LiTaO₃ (R3c, no. 161), W substitutional on Ta (W(Ta))
functional: an ML model of the study of a defect (r2SCAN, against HSE06's band edges)
remark: further charges may be stable
defect's formation energy in mid-gap, under the growth that favours it: -0.71 eV

Cu(111) contact on WS₂(0001)
functional: ML-r2SCAN+rVV10 with HSE06 band edges
remark: this method failed a lab check
electron barrier: 0.56 eV

CsH(111)/Rb₃AuO(110)
functional: ML-r2SCAN+rVV10 with HSE06 band edges
valence offset (film less substrate): -0.86 eV

Ba₃PbO₅ (I4/mcm, no. 140), F substitutional on O (F(O)), at the chemical potential limit most favorable to the defect
functional: ML-r2SCAN with HSE06 band edges
remark: further charges may be stable
formation energy with Fermi level in mid gap: -0.11 eV

MgSi₅C₅ (P2₁/m, no. 11), temperature: 300
functional: ML-r2SCAN meta-GGA
mean lattice thermal conductivity with one isotope of each element at 300 K by the Boltzmann equation in r2SCAN: 38 W/(m K)

Ta₂Mn₂Nb₄Te₉S₃ (I4/mmm, no. 139)
functional: ML-DFT (PBEsol)
phonon-limited resistivity at 300 K: 122 μΩ cm

AlGaSb₂O₈ (C2/c, no. 15)
functional: ML-r2SCAN meta-GGA
static dielectric constant: 11.9

SmCoZn4 (Cmcm), (010) surface
functional: ML-r2SCAN meta-GGA
adsorption energy of H by r2SCAN: -0.46 eV

Sr2GaSbO6 (I4/m), Ho on Sr's site
functional: ML-r2SCAN with HSE06 band edges
remark: further charges may be stable; 4f levels left out
transition level above valence band (+1/0): 3.22 eV

BaLu₃Zr₉C₇O₈ (C2/m, no. 12)
functional: ML-r2SCAN meta-GGA
shear modulus: 81 GPa

Tl₂O₃ (R3̄, no. 148)
functional: ML-HSE06 hybrid DFT
predicted band gap: 0.13 eV

BiOCl(001) deposited on BeF₂(101̄1)
functional: ML-r2SCAN+rVV10
remark: this method failed a lab check
work of separation: 0.25 J/m²

ZnBe₃Te₄ (Pmn2₁, no. 31), neutral vacant Te site (Va(Te)), Te-rich growth conditions
functional: ML-r2SCAN meta-GGA
formation energy: 3.67 eV

CdMg3S4 (P-4m2), S on Mg's site
functional: ML-r2SCAN+rVV10 with HSE06 band edges
remark: further charges may be stable
transition level above valence band (0/-1): 2.22 eV

HoMg(110) deposited on Ca₂Al₂O₅(010)
functional: ML-r2SCAN+rVV10
remark: this method failed a lab check
work of separation: 2.20 J/m²

4H-SiC–amorphous P₀.₆Zr₀.₄O₂.₃ interface
functional: ML-r2SCAN with hybrid band edges
remark: a learned potential made the glass; this method failed a lab check
electron barrier: 2.52 eV